GaZr3N2 (P63/mmc), (20-21) surface
functional: ML-LDA
γ$_{surf}$: 2.0 J/m^2